Machine-learning estimates, not calculations

Pnma ZrGe(010) on Fd-3m Ca2Nb2O7(110) by ML-predicted r²SCAN+rVV10 (remark: this method failed a lab check: work of separation) -> work of separation (WoS) 1.21 J/m^2